Machine-learning estimates, not calculations

fcc rhodium(111)/tetragonal yttrium pyrogermanate (001) / surrogate r2SCAN+rVV10 (remark: this method failed a lab check: work of separation) / work of separation W_sep 1.1 J/m²
fcc platinum(110)/tetragonal barium titanate (110) / surrogate r2SCAN+rVV10 (remark: this method failed a lab check: work of separation) / work of separation W_sep 1.6 J/m²
β-SiB3(010)/rhombohedral cesium germanium iodide (11-20) / surrogate r2SCAN+rVV10 / work of separation W_sep 1.4 J/m²
cubic Cu3Au(100)/rhombohedral lanthanum aluminate (10-14) / surrogate r2SCAN+rVV10 (remark: this method failed a lab check: work of separation) / work of separation W_sep 1.2 J/m²
Cmcm ScGe(010) on Cmcm Al2TiO5(010) / surrogate r2SCAN+rVV10 (remark: this method failed a lab check: work of separation) / work of separation W_sep 1.3 J/m²
P63/mmc Nb2GaC(0001) on F-43m AlP(110) / surrogate r2SCAN+rVV10 (remark: this method failed a lab check: work of separation) / work of separation W_sep 3.1 J/m²
cubic niobium-tin(110)/monoclinic strontium metaniobate (010) / surrogate r2SCAN+rVV10 (remark: this method failed a lab check: work of separation) / work of separation W_sep 2.2 J/m²
cubic Sr3SnO(100)/antiperovskite Sr3BiN(100) / surrogate r2SCAN+rVV10 (remark: this method failed a lab check: work of separation) / work of separation W_sep 1.1 J/m²
AlB2-type ThNi2(0001)/hexagonal LaZn5(0001) / surrogate r2SCAN+rVV10 / work of separation W_sep 3.7 J/m²
cubic potassium chloride (100)/sillenite Bi12GeO20(100) / surrogate r2SCAN+rVV10 / work of separation W_sep 0.4 J/m²
orthorhombic AuSn4(001)/CaFe2O4-type strontium yttrium oxide (100) / surrogate r2SCAN+rVV10 (remark: this method failed a lab check: work of separation) / work of separation W_sep 0.9 J/m²
I41/amd Mo2N(001) on Im-3m Fe(100) / surrogate r2SCAN+rVV10 / work of separation W_sep 3.6 J/m²
CuPd(110) on TiSi2(010) (C54 structure) / surrogate r2SCAN+rVV10 (remark: this method has passed no lab check, and failed one on pairs that react) / work of separation W_sep 3.6 J/m²
scandium(0001) on a VSi-terminated trivanadium silicide (001) (A15 structure) substrate / surrogate r2SCAN+rVV10 (remark: this method has passed no lab check, and failed one on pairs that react) / work of separation W_sep 3.8 J/m²
Pm-3n V3Sb(100) on P4/mbm RbAlF4(001) / surrogate r2SCAN+rVV10 (remark: this method failed a lab check: work of separation) / work of separation W_sep 0.3 J/m²
tetragonal Nb21S8(100)/monoclinic HgCdO2(11-1) / surrogate r2SCAN+rVV10 (remark: this method failed a lab check: work of separation) / work of separation W_sep 3.2 J/m²